Surrogate-model predictions

With ML-estimated r2SCAN+rVV10, we obtain for TaC(100) [Fm-3m] on Tl(10-10) [P63/mmc] an ideal work of separation (W_sep) of 1.02 J m⁻². Calculations on Zr2Ni(101) [I4/mcm] on GaSe(0001) [P-6m2] with ML-estimated r2SCAN+rVV10 (remark: this method failed a lab check: work of separation) yield an ideal work of separation (W_sep) of 1.48 J m⁻².